Neural-network predictions for materials that may not exist.

At the ML-DD-RSH-CAM level, an O vacancy in lutetium ruthenium oxide (LuRuO₄) [P2₁/c, #14] (remark: further charges may be stable) shows a (+1/0) defect level above the top of the valence band of 2.0 eV.
According to ML-DFT-HSE06, a Se atom occupying a P lattice site in PtSi₃P₂ [P1, #1] (remark: further charges may be stable) has a (+1/0) defect level above the top of the valence band of 1.0 eV.
According to ML-r²SCAN with HSE06 band edges, As on Ga's site in Ga3AlAs4 [P-43m] (remark: further charges may be stable) has a (+1/0) defect level above the top of the valence band of 0.9 eV.
According to ML-r²SCAN with HSE06 band edges, a Ga atom occupying a C lattice site in C₈H₁₅N₃S [P1̄, #2] (remark: further charges may be stable) has a (+1/0) defect level above the top of the valence band of 1.4 eV.
According to ML-DFT-HSE06, a C atom occupying a N lattice site in MgCa₄Si₂N₆ [Fddd, #70] (remark: further charges may be stable) has a (+1/0) defect level above the top of the valence band of 0.1 eV.
At the ML-r²SCAN+rVV10 with HSE06 band edges level, a Mg atom occupying a Cu lattice site in In₃CuP₂Te₂ [P4̄m2, #115] (remark: further charges may be stable) shows a (+1/0) defect level above the top of the valence band of 0.8 eV.
At the ML-r²SCAN with HSE06 band edges level, a Dy atom occupying a Mg lattice site in magnesium sulfide (MgS) [Fm3̄m, #225] (remark: further charges may be stable; 4f levels left out) shows a (+1/0) defect level above the top of the valence band of 3.7 eV.
At the ML-r²SCAN with HSE06 band edges level, V on Al's site in Al2AsP [P-4m2] (remark: further charges may be stable) shows a (+1/0) defect level above the top of the valence band of 0.3 eV.